Machine-learning estimates, not calculations

Crystal & Theory & Remark & Work of separation [J/m²] \\
\hline
Nd2O2Se(01-11)/cubic ZnS(110) & estimated r2SCAN+rVV10 & - & 0.71 \\
SrAg5(0001)/HfSiS(001) & estimated r2SCAN+rVV10 & - & 0.97 \\
Pnma BaCO3(101) on Fd-3m Si(100) & estimated r2SCAN+rVV10 & - & 0.85 \\
BaSe(100)/NiF2(100) & estimated r2SCAN+rVV10 & - & 0.7 \\
BaAg5(0001)/BaF2(111) & estimated r2SCAN+rVV10 & this method failed a lab check: work of separation & 0.5 \\
TaB2(10-11)/K3AuO(100) & estimated r2SCAN+rVV10 & this method failed a lab check: work of separation & 0.77 \\
I4/mcm Cr5B3(001) on R-3m KLaO2(10-14) & estimated r2SCAN+rVV10 & this method failed a lab check: work of separation & 1.33 \\
I4/mmm TiH2(112) on Fm-3m HfO2(111) & estimated r2SCAN+rVV10 & this method failed a lab check: work of separation & 1.7 \\
KGa3(112)/Cu2CdSnTe4(001) & estimated r2SCAN+rVV10 & - & 0.83 \\
Zr2InN(0001)/Ru(0001) & estimated r2SCAN+rVV10 & - & 5.17 \\
BaMgF4(010)/KF(100) & estimated r2SCAN+rVV10 & - & 0.35 \\
Zn(10-10)/NaYS2(0001) & estimated r2SCAN+rVV10 & this method failed a lab check: work of separation & 0.44 \\
MoSi2(001)/CaPtO3(001) & estimated r2SCAN+rVV10 & this method failed a lab check: work of separation & 1.9 \\
Ni3N(10-11)/W2B(101) & estimated r2SCAN+rVV10 & - & 5.35 \\
Pm-3n Mo3Ge(110) on P63/mcm Hf5Si3(10-10) & estimated r2SCAN+rVV10 & - & 4.75 \\
MnGa(001)/Ac(111) & estimated r2SCAN+rVV10 & - & 2.31 \\